Bi₂Te₄O₁₁ (C2/c); ML-DFT (r2SCAN); shear modulus 26.9 GPa
Ni₄Si₃AsTe₄ (P4̄2m); ML-DFT (r2SCAN); shear modulus 22.3 GPa
Ta₅Nb₆W (Immm); ML-DFT (r2SCAN); shear modulus 47.0 GPa
GdCuOS (P4/nmm); ML-DFT (r2SCAN); shear modulus 44.3 GPa